# Surrogate-model predictions for materials that may not exist (not first-principles results)

* Si(100) covered by AcH$_{2}$(111): ML-r²SCAN+rVV10 (remark: this method failed a lab check) work per unit area to separate the interface into two free surfaces 2.00 J/m²
* GaP(110) covered by CeO$_{2}$(110): ML-r²SCAN+rVV10 (remark: this method failed a lab check) work per unit area to separate the interface into two free surfaces 1.57 J/m²
* CuAlTe$_{2}$(110) covered by CoSi$_{2}$(110): ML-r²SCAN+rVV10 (remark: this method failed a lab check) work per unit area to separate the interface into two free surfaces 1.41 J/m²
* FeP$_{2}$(101) covered by KPrS$_{2}$(10$\bar{1}$4): ML-r²SCAN+rVV10 (remark: this method failed a lab check) work per unit area to separate the interface into two free surfaces 0.93 J/m²